| formula | space group | method | result |
|---|---|---|---|
| Gd8SbSe3S4 | No. 166 | ML-DFT (r2SCAN) | elastic constant (C13) 62 GPa |
| La12Sn3SbTe9As5 | P-4m2 | ML-r2SCAN+rVV10 | lowest plasma frequency 0.5 eV |